Task: estimate the ML-DFT (r2SCAN) result for Mg3 Rh4 V1 [R$\bar{3}$m].
Answer: ε$_2$ at 633 nm 31

Q: What does ML-DFT (r2SCAN) give for a (120)-oriented surface of Cs1 O6 Os1 W1 [Imma]?
A: The mean in-plane tensile surface stress is 0.0 N/m.